Machine-learning estimates, not calculations

MgGeAs<sub>2</sub>(001) covered by Ba<sub>3</sub>MgNb<sub>2</sub>O<sub>9</sub>(01-11) | estimated r²SCAN+rVV10 | work of separation per unit area: 1.14 J/m^2
CoSi(100) covered by TiRu(110) | estimated r²SCAN+rVV10 | work of separation per unit area: 4.59 J/m^2
SrMg<sub>2</sub>As<sub>2</sub>(0001) covered by In<sub>6</sub>S<sub>7</sub>(100) | estimated r²SCAN+rVV10 | work of separation per unit area: 0.68 J/m^2
HfMo<sub>2</sub>(110) covered by FeCo(110) | estimated r²SCAN+rVV10 | work of separation per unit area: 4.44 J/m^2
R3m NiS(11-20) on Fd-3m LaRh2(111) | estimated r²SCAN+rVV10 | work of separation per unit area: 2.51 J/m^2
Nb<sub>6</sub>C<sub>5</sub>(021) covered by Ti(10-11) | estimated r²SCAN+rVV10 | work of separation per unit area: 5.27 J/m^2
TaN(11-20) (P-62m) covered by TiRu(110) | estimated r²SCAN+rVV10 | work of separation per unit area: 3.92 J/m^2
P6/mmm YB2(10-11) on R-3m BaGeF6(10-10) | estimated r²SCAN+rVV10 (remark: this method failed a lab check: work of separation) | work of separation per unit area: 0.89 J/m^2
TaAs(001) covered by Pd<sub>7</sub>Se<sub>4</sub>(010) | estimated r²SCAN+rVV10 | work of separation per unit area: 3.51 J/m^2
Cu<sub>2</sub>SnTe<sub>3</sub>(010) covered by YIr<sub>2</sub>(110) | estimated r²SCAN+rVV10 | work of separation per unit area: 2.39 J/m^2
SrGa<sub>2</sub>Te<sub>4</sub>(010) covered by Nb<sub>4</sub>AlC<sub>3</sub>(0001) | estimated r²SCAN+rVV10 (remark: this method failed a lab check: work of separation) | work of separation per unit area: 1.41 J/m^2
TaRu(101) covered by HoHg(110) | estimated r²SCAN+rVV10 | work of separation per unit area: 3.12 J/m^2
InTe(111) covered by TaAs(103) | estimated r²SCAN+rVV10 | work of separation per unit area: 1.1 J/m^2
CoAl(110) covered by Ga(111) | estimated r²SCAN+rVV10 | work of separation per unit area: 3 J/m^2
TbMg(100) covered by Ir<sub>3</sub>Si(101) | estimated r²SCAN+rVV10 | work of separation per unit area: 4.27 J/m^2
Pm-3m NbIr3(100) on Fm-3m Pd(111) | estimated r²SCAN+rVV10 | work of separation per unit area: 5.35 J/m^2
MgI<sub>2</sub>(0001) covered by Ir(100) | estimated r²SCAN+rVV10 (remark: this method failed a lab check: work of separation) | work of separation per unit area: 0.46 J/m^2
I4/mmm Sr4As2O(001) on R-3m NaYS2(10-14) | estimated r²SCAN+rVV10 | work of separation per unit area: 0.65 J/m^2
YPd<sub>3</sub>(111) covered by CuAu<sub>3</sub>(110) | estimated r²SCAN+rVV10 | work of separation per unit area: 2.73 J/m^2
ScTe(10-11) covered by Pd(111) | estimated r²SCAN+rVV10 | work of separation per unit area: 3.63 J/m^2
LaSeF(10-12) covered by Cr<sub>3</sub>C<sub>2</sub>(001) | estimated r²SCAN+rVV10 (remark: this method failed a lab check: work of separation) | work of separation per unit area: 1.9 J/m^2
Pnma PtSi(011) on R-3m RbLuO2(0001) | estimated r²SCAN+rVV10 (remark: this method failed a lab check: work of separation) | work of separation per unit area: 0.65 J/m^2
NiB(010) covered by hexagonal Co(10-10) | estimated r²SCAN+rVV10 | work of separation per unit area: 3.53 J/m^2
P4/mmm MnPt(110) on C2/m TiO(20-1) | estimated r²SCAN+rVV10 | work of separation per unit area: 2.85 J/m^2